cubic Ag3TaS4 in P-43m, cubic, Mg(Ta) defect / ML-HSE06 (remark: further charges may be stable) / transition level above valence band (0/-1) 0.76 eV
tetragonal Na4Li4N2O in I41md, tetragonal, N(i) defect / ML-r2SCAN with HSE06 band edges (remark: further charges may be stable) / transition level above valence band (0/-1) 1.95 eV
orthorhombic Cu3P4S3Br3 in Pnma, orthorhombic, Se(Br) defect / ML-HSE06 (remark: further charges may be stable) / transition level above valence band (0/-1) 1.24 eV
SnO2 in P42/mnm, Li on Sn's site / ML-PBE0 (remark: further charges may be stable) / transition level above valence band (0/-1) 1.62 eV
monoclinic HfSe3 in P21/m, monoclinic, Te(Se) defect / ML-HSE06 (remark: further charges may be stable) / transition level above valence band (0/-1) 1.05 eV
tetragonal Y2Fe4Ni3O12 in P42/mbc, tetragonal, N(O) defect / ML-r2SCAN with HSE06 band edges (remark: further charges may be stable) / transition level above valence band (0/-1) 1.14 eV
Ca2SiSe4 in Pnma, Li on Ca's site / ML-r2SCAN+rVV10 with HSE06 band edges (remark: further charges may be stable) / transition level above valence band (0/-1) 0.87 eV
monoclinic Cu2In2TeS3 in C2, monoclinic, As(S) defect / ML-r2SCAN with HSE06 band edges (remark: further charges may be stable) / transition level above valence band (0/-1) 0.30 eV
monoclinic Cd2ZnTe3 in Cc, monoclinic, Co(Zn) defect / ML-HSE06 (remark: further charges may be stable) / transition level above valence band (0/-1) 1.55 eV
tetragonal Li2CdSiSe4 in I-4, tetragonal, Si(Se) defect / ML-r2SCAN with HSE06 band edges (remark: further charges may be stable) / transition level above valence band (0/-1) 2.12 eV
rhombohedral SnS2 in R-3m, rhombohedral, Ga(Sn) defect / ML-r2SCAN+rVV10 with HSE06 band edges (remark: further charges may be stable) / transition level above valence band (0/-1) 0.73 eV
monoclinic AgGaTeSe in Cc, monoclinic, Mg(Ga) defect / ML-r2SCAN+rVV10 with HSE06 band edges (remark: further charges may be stable) / transition level above valence band (0/-1) 0.01 eV
cubic Hf3GeO8 in P-43m, cubic, Ta(Hf) defect / ML-DD-RSH-CAM (remark: further charges may be stable) / transition level above valence band (0/-1) 6.32 eV
columbite-type ZnV2O6, Rh(V) defect / ML-r2SCAN with HSE06 band edges (remark: further charges may be stable) / transition level above valence band (0/-1) 2.02 eV
wurtzite-stannite Cu2ZnSnS4, P(S) defect / ML-HSE06 (remark: further charges may be stable) / transition level above valence band (0/-1) 0.51 eV
trigonal ordered MoSe0.5S1.5 in P3m1, trigonal, Co(Mo) defect / ML-HSE06 (remark: further charges may be stable) / transition level above valence band (0/-1) 0.53 eV
cubic ordered Cd0.25Zn0.75Se in P-43m, cubic, N(Se) defect / ML-HSE06 (remark: further charges may be stable) / transition level above valence band (0/-1) 0.11 eV
gamma-MnP4, O(P) defect / ML-r2SCAN with HSE06 band edges (remark: further charges may be stable) / transition level above valence band (0/-1) 1.25 eV
monoclinic ZnBe2Se3 in Cc, monoclinic, Li(Be) defect / ML-HSE06 (remark: further charges may be stable) / transition level above valence band (0/-1) 0.09 eV
triclinic Mg3Zn9Ag4P2Se19 in P-1, triclinic, V(Ag) defect / ML-r2SCAN with HSE06 band edges (remark: further charges may be stable) / transition level above valence band (0/-1) 0.20 eV
orthorhombic SrSi6ON8 in Imm2, orthorhombic, N(O) defect / ML-DD-RSH-CAM (remark: further charges may be stable) / transition level above valence band (0/-1) 2.34 eV
monoclinic Na3Sc2AsS6 in C2/m, monoclinic, C(As) defect / ML-HSE06 (remark: further charges may be stable) / transition level above valence band (0/-1) 1.05 eV
orthorhombic YAgSe2 in P212121, orthorhombic, Zr(Y) defect / ML-HSE06 (remark: further charges may be stable) / transition level above valence band (0/-1) 1.98 eV
rhombohedral Ba8SrCaTi2Nb4O24 in R-3m, rhombohedral, V(Ca) defect / ML-DD-RSH-CAM (remark: further charges may be stable) / transition level above valence band (0/-1) 1.94 eV
monoclinic BiSb3O9 in P21/m, monoclinic, N(O) defect / ML-r2SCAN with HSE06 band edges (remark: further charges may be stable) / transition level above valence band (0/-1) 1.70 eV
monoclinic Ba2TiS4 in P21/m, monoclinic, Al(Ti) defect / ML-r2SCAN+rVV10 with HSE06 band edges (remark: further charges may be stable) / transition level above valence band (0/-1) 1.04 eV
triclinic Li4WO5 in P-1, triclinic, Ta(W) defect / ML-DD-RSH-CAM (remark: further charges may be stable) / transition level above valence band (0/-1) 2.35 eV
InAlP2 in P-4m2, Mg on Al's site / ML-r2SCAN with HSE06 band edges (remark: further charges may be stable) / transition level above valence band (0/-1) 0.05 eV
Ti2Ir2BiAs in Pm, Ge on As's site / ML-r2SCAN with HSE06 band edges (remark: further charges may be stable) / transition level above valence band (0/-1) 0.00 eV
orthorhombic SrIn2S4 in Fddd, orthorhombic, Mg(In) defect / ML-r2SCAN+rVV10 with HSE06 band edges (remark: further charges may be stable) / transition level above valence band (0/-1) 0.70 eV
monoclinic RbPbB5O9 in P21/c, monoclinic, Si(B) defect / ML-r2SCAN with HSE06 band edges (remark: further charges may be stable) / transition level above valence band (0/-1) 4.46 eV
monoclinic C14H8Zn2N6O in C2/c, monoclinic, V(C) defect / ML-r2SCAN+rVV10 with HSE06 band edges (remark: further charges may be stable) / transition level above valence band (0/-1) 3.56 eV